Surrogate-model predictions

{"formula": "3C-SiC", "case": "Al at a Si site paired with an extra, interstitial Fe atom", "xc": "estimated HSE06", "energy gain upon Al_Si(0) + Fe_i(+2) → Al_Si–Fe_i(+2) [eV]": 1.46}
{"formula": "zinc-blende GaSb", "case": "N substituting for Sb and the F_Sb substitutional defect on neighbouring sites", "xc": "estimated HSE06", "binding energy of the neutral pair [eV]": 0.48}
{"formula": "monoclinic HfO2", "sg": "P21/c", "case": "Li interstitial paired with a N interstitial", "xc": "ML-predicted HSE06", "binding energy (positive if they attract) (Li_i(+1) + N_i(+1) → Li_i–N_i(+2)) [eV]": 0.04}
{"formula": "zinc-blende GaAs", "case": "C on As's site next to Mg on Ga's site", "xc": "ML-estimated HSE06", "Fermi-level-dependent binding energy at the conduction band's bottom [eV]": -0.15}
{"formula": "α-Al2O3", "case": "Li substituting for Al next to the Fe_i defect", "xc": "ML-predicted HSE06", "complex binding energy, Li_Al(-2) + Fe_i(+3) → Li_Al–Fe_i(+1) [eV]": 3.5}
{"formula": "HfZrO4", "sg": "Pc", "case": "substitutional C on the O site in the first coordination shell of the Ge_Zr substitutional defect, an ordered alloy", "xc": "surrogate HSE06", "association energy for C_O(+6) + Ge_Zr(0) → C_O–Ge_Zr(+6) [eV]": 1.43}
{"formula": "bixbyite In2O3", "case": "extra H atom between lattice sites immediately neighbouring the Sr-on-In substitution", "xc": "ML-estimated HSE06", "binding energy (Fermi level at mid-gap) [eV]": 0.69}
{"formula": "α-quartz SiO2", "case": "interstitial N beside Al replacing a Si atom", "xc": "ML-estimated HSE06", "binding energy (positive if they attract) (Al_Si(0) + N_i(+2) → Al_Si–N_i(+2)) [eV]": 1.95}